Rough figures, taken from calculations and perturbed at random

* monoclinic HfO2, V_O defect adjacent to the Ti-on-Hf substitution: approximate HSE06 energy lowering upon pairing, Ti_Hf(-1) + v_O(0) → Ti_Hf–v_O(-1) -0.12 eV
* wurtzite GaN, As occupying one N site next to a single H interstitial: approximate HSE06 binding energy (positive if they attract) (Fermi level at the valence band's top) -0.39 eV